Estimates, from a fitted model

Columns: ML-estimated fundamental gap [electron volts]; ML-estimated volume per atom [Å³]; ML-estimated melting point T_m [K]
Ba₂LuInS₅ | 2.9 26.3 1625
FeH₂C₅N₆O | 3.7 14.17 579
GdHg4B3O10 | 3.1 13.12 1097
PrIn₃S₅.₉₇Te₀.₀₃ | 1.1 22.4 1337
I4̄2m Ag₂MnGeSe₄ | 1.5 25.0 1013
I4̄2m HgAg₂GeTe₄ | 0.37 30.8 839
Nb₂CuSn₃O₉ | 1.7 13.73 1264
Sc₃GaS₆ | 2.2 20.6 1576